To the reader: each result here is what a machine-learned model estimates the named functional would give, not a calculation or measurement. Some random noise has been added.

Evaluating the solute segregation energy (energy with the dopant at its preferred interface site less that with it in the semiconductor) for a single Ge atom replacing Si sitting between the Er3Si5 film and the Si(110) surface (remark: an idealized interface) with ML-r2SCAN gives -0.61 eV.
According to ML-r2SCAN, the dopant segregation energy for substitutional Al located at the Si(111)/Ni3Sb boundary (remark: an idealized interface) equals -1.22 eV.
With the ML-r2SCAN functional, the interfacial dopant segregation energy for amorphous Zr0.7La0.3O1.85 on Si(001) with substitutional Al at the interface (remark: an idealized interface; a learned potential made the glass) works out to -1.05 eV.
The table lists the ML-r2SCAN best-site segregation energy (interface minus semiconductor interior) for P substituting for Si at the boundary between SiGe(110) and a film of NbC (rock salt) (remark: an idealized interface) as about -1.57 eV.
Property: segregation energy per dopant atom; system: a substitutional Ga atom where TiB meets Si(001) (remark: an idealized interface); ML-r2SCAN value: -1.1 eV.
Next is the Ta/SiGe(110) interface with interstitial Ta (remark: an idealized interface), where ML-r2SCAN puts the segregation energy (dopant energy at the best interface site minus that inside the semiconductor) at about -2.9 eV.
Using ML-r2SCAN, we find that the minimum segregation energy (interface minus semiconductor interior, at the most favourable site) for Ge on the Si sublattice at the boundary between Si(110) and a film of GdSi2 (remark: an idealized interface) is -0.2 eV.
